This document contains no calculations or measurements, only machine-learned estimates of what each named method would give. Some random noise has been added.

Density functional theory with ML-predicted HSE06 puts the Eb (neutral pair from neutral constituents, > 0 is attractive) for a fluorine interstitial paired with a substitutional aluminum atom in silicon-I at 1.80 eV.
We consider ruthenium at an interstitial site bound to a cluster of one C substituted next to a vacancy in Si-I, for which the ML-predicted HSE06 incremental binding energy (separate cluster and interstitial minus the combined complex, all neutral) is about 4.52 eV.
We consider Mn on Si's site next to interstitial Ru in zinc-blende SiGe (F-43m, an ordered alloy), for which the ML-predicted HSE06 E_bind (neutral pair from neutral constituents, > 0 is attractive) is 1.97 eV.
When F on Ge's site next to H on Si's site in zinc-blende SiGe (F-43m, an ordered alloy) is treated with ML-predicted HSE06, the binding energy (positive if they attract) (between neutral defects) is about 2.4 eV.
